Sr5Al4 (space group C2/m, #12) was studied in ML-r²SCAN, where its permittivity at 633 nm (ε1) equals -3.
TiTaAl2 (space group Pmmn, #59) was studied in ML-r²SCAN, where its permittivity at 633 nm (ε1) equals 1.
Within ML-r²SCAN, MgZr2Pd3 (space group P4/mmm, #123) is found to have a permittivity at 633 nm (ε1) of -8.
Within ML-r²SCAN+rVV10, Ca4Nb2N (space group I4/mmm, #139) is found to have a permittivity at 633 nm (ε1) of -2.
Nb3Te4Se2 (space group P3m1) was studied in ML-r²SCAN+rVV10, where its permittivity at 633 nm (ε1) equals 10.
Within ML-r²SCAN, TiGa15Pb3Au2 (space group I4/mmm) is found to have a permittivity at 633 nm (ε1) of -22.
Ti3MnPd2Ga3 (space group P-62m, #189) was studied in ML-r²SCAN, where its permittivity at 633 nm (ε1) equals 8.
Within ML-r²SCAN, AlCrRuPt (space group Pmmm, #47) is found to have a permittivity at 633 nm (ε1) of 5.
Within ML-r²SCAN, CoRuCuSi (space group F-43m, #216) is found to have a permittivity at 633 nm (ε1) of -5.
Within ML-r²SCAN, ZrTaMg (space group P4/nmm) is found to have a permittivity at 633 nm (ε1) of -7.
Within ML-r²SCAN, Nb4WIr5 (space group P4/mmm) is found to have a permittivity at 633 nm (ε1) of 14.
Within ML-r²SCAN, La3Pd2Sb2 (space group C2/m, #12) is found to have a permittivity at 633 nm (ε1) of 6.
Ca2Cu4AsP3 (space group P-4m2) was studied in ML-r²SCAN, where its permittivity at 633 nm (ε1) equals 3.
BaSrNbRh (space group R3m, #160) was studied in ML-r²SCAN+rVV10, where its permittivity at 633 nm (ε1) equals 1.
CaAu3Al4 (space group P4/mmm, #123) was studied in ML-r²SCAN, where its permittivity at 633 nm (ε1) equals -10.
Ca3ZnSn12 (space group P4/mmm, #123) was studied in ML-r²SCAN, where its permittivity at 633 nm (ε1) equals -33.
Mg5Al6 (space group Immm, #71) was studied in ML-r²SCAN, where its permittivity at 633 nm (ε1) equals -32.
Within ML-r²SCAN, Pr3YMgTiNi2 (space group P3m1) is found to have a permittivity at 633 nm (ε1) of -3.
IrTaZnPt (space group P4mm, #99) was studied in ML-r²SCAN, where its permittivity at 633 nm (ε1) equals 2.
Within ML-r²SCAN, Be3In21Sn2Bi4 (space group I-42d, #122) is found to have a permittivity at 633 nm (ε1) of -29.
Sr2Ca6Ru (space group Fm-3m, #225) was studied in ML-r²SCAN, where its permittivity at 633 nm (ε1) equals -6.
Within ML-r²SCAN, CrPtAs (space group P-62m, #189) is found to have a permittivity at 633 nm (ε1) of 6.
In2NiIr3 (space group R-3m, #166) was studied in ML-r²SCAN, where its permittivity at 633 nm (ε1) equals -10.
YZn8In2 (space group C2/m) was studied in ML-r²SCAN, where its permittivity at 633 nm (ε1) equals -20.